Estimates, from a fitted model

# ML-estimated band gap [eV]; ML-estimated heat of formation [eV/atom]; ML-estimated average atomic volume [Å³ per atom]
Lu2Si0.04Hf1.96O7: 5.1 -3.81 12.6
RbNiI3: 1.5 -0.86 35
Ho4Te3S4: 1.5 -1.91 27
BeAl2Se2O2: 4.2 -2.14 17.0
F0.5P0.5PbSe3: 1.6 -0.50 26
Cl2Sb4Se5 (Pnma): 1.5 -0.41 27
LiDy2Cl7: 6.4 -2.50 24
BeGeSb2: 0.70 0.00 25
RbO0.95Zr0.05: 2.9 -1.40 23
NiGa2Se0.8S3.2: 1.4 -0.82 20
Cs2MgGe3Te8: 1.0 -0.54 37
MnNi3O6: 1.1 -1.37 9.5
Ga1.1Cu0.5O2.5: 2.4 -1.76 10.6
Zn0.6Be0.4Se: 3.6 -0.91 20
Pb0.99Fe0.01Se: 0.25 -0.49 29
Ag0.325K0.325Ga0.61Ge0.38S2: 3.0 -0.81 24